ML estimates for known or invented materials

formula, space group, case, method, remark, result
Ag2CaCuEu2Se6, P-6m2, "neutral vacant selenium site (Va_Se), Se-rich", ML-r²SCAN+rVV10, -, formation energy 1.0 eV
O3STi12, R-3c, (11-23) surface, ML-PBEsol, -, work function 3.9 eV
AuFr3K2Sb2, R-3m, -, ML-r²SCAN+rVV10, -, hole mass 1.1 m_e
AgAlS2(101)/Rb2Te(111) heterojunction, -, -, ML-r²SCAN+rVV10 with HSE06 band edges, -, valence offset (film less substrate) -1.4 eV
"a-Al2O3–GeO2 (37.9 mol% Al2O3, 62.1 mol% GeO2)", -, -, ML-r2SCAN, a learned potential made the glass, estimated gap with tail states 3.7 eV
amorphous Ge22Se78, -, -, ML-HSE06, a learned potential made the glass, estimated gap without tail states 2.4 eV
H2SnO3(TeO3), P213, (110) surface, ML-r2SCAN, -, surface energy 0.6 J/m²
Sr3VO4, C2/c, -, ML-r2SCAN, -, formation energy -2.8 eV per atom
Er6Ir3La10Pt12Zn3, P4/mmm, (212) surface, ML-r2SCAN, -, work function 3.0 eV
CrO2Sr, Cmcm, -, ML-r2SCAN, -, electron effective mass 1.1 electron masses
Rh(111)–NaTaO3(120) interface, -, -, ML-r²SCAN+rVV10 with HSE06 band edges, -, electron barrier 0.7 eV
CaCl2, Amm2, at 300 K, ML-r²SCAN+rVV10, -, isotopically pure lattice thermal conductivity 2.0 W/(m K)
"crystalline Mg3Mo on top of amorphous ZrO2, interfacial oxygen 4.5 nm⁻²", -, -, ML-r2SCAN, a learned potential made the glass, unrelaxed work of separation 3.4 J/m²
Zr5Ge3 on GaN(10-10), -, -, ML-r²SCAN with HSE06 band edges, this method failed a lab check, electron barrier 0.8 eV
LaGe (lanthanum monogermanide), Pnma, "neutral vacant germanium site (Va_Ge), Ge-rich", ML-r2SCAN, -, formation energy 2.2 eV
SrBi2Ta2O9, Cmc21, "Pd on Bi's site, in the growth that favours it most", ML-r²SCAN with HSE06 band edges, further charges may be stable, formation energy with Fermi level in mid gap 1.7 eV
Cl6Fr2NaSb, Fm-3m, -, ML-HSE06, -, estimated band gap 3.9 eV
C2H8NBr, P21/m, -, ML-HSE06, -, estimated band gap 6.4 eV
amorphous Al52Li31Si17 oxide, -, -, ML-r²SCAN with HSE06's shift, a learned potential made the glass; this method failed a lab check, estimated Tauc gap 5.9 eV
a-SiO2/a-HfO2 heterostructure with a ternary oxide interlayer of 75 cation% Be and 25 cation% Te, -, -, ML-r2SCAN, a learned potential made the glass; this method failed a lab check; the HfO2 is largely crystalline, threshold shift -0.11 V
BiPb2Te4, R-3m, -, ML-r2SCAN, -, bulk modulus 26 GPa
"a-Al2O3–MgO–SiO2 (41.8 mol% Al2O3, 38.3 mol% MgO, 19.9 mol% SiO2)", -, -, ML-r2SCAN, a learned potential made the glass, estimated gap with tail states 4.0 eV
"InAs/InAsSb (Sb content 18.75%) heterostructure, pseudomorphic on InP(001)", -, -, ML-HSE06+SOC, this method failed a lab check, electron barrier from the first layer into the second 0.0 eV
NiAs in contact with AlGaSb2(001), -, -, ML-r2SCAN, -, interface energy 0.6 J/m²